These calculated values have been blurred a little, so none is exact

When the Ca-on-Ga substitution paired with C substituting for O at nearest-neighbour distance in β-Ga2O3 is calculated with approximate HSE06, the transition level below conduction band (0/-2) is 0.38 eV.
When a nearest-neighbor pair of the tin vacancy and potassium replacing a tin atom in litharge-type SnO is calculated with approximate HSE06 (remark: the host may rearrange around K_Sn–v_Sn(-1); at or just beyond a band edge in HSE06), the depth of the -1/-3 level below the CBM is 0.44 eV.
We ran approximate HSE06 on Mg on the Sn site in rutile SnO2 and found that its 0/-1 level below the conduction band minimum is 1.87 eV.
When a Sr atom occupying a Hf site paired with a H atom at an interstitial site in ferroelectric orthorhombic HfO2 is calculated with approximate HSE06 (remark: the host may rearrange around Sr_Hf–H_i(+1)), the ε(+1/-1) measured down from the conduction band edge is 4.81 eV.
When the C_O-N_O complex in monoclinic ZrO2 [P21/c] is calculated with approximate HSE06 (remark: a level of C_O–N_O may be missing), the transition level below conduction band (+3/+2) is 1.99 eV.